Estimates for ideal, clean interfaces

Calculations on tetragonal Ga2AsP (001) [zincblende (100)] covered by cubic TiC (100) with ML-estimated r2SCAN+rVV10 (remark: this method failed a lab check: work of separation) yield a work of separation of 1.07 J/m².